{"formula": "Cr3Pd2", "sg": "I4/mmm, no. 139", "xc": "ML-DFT-r2SCAN", "S-wave velocity VS [km/s]": 2.8}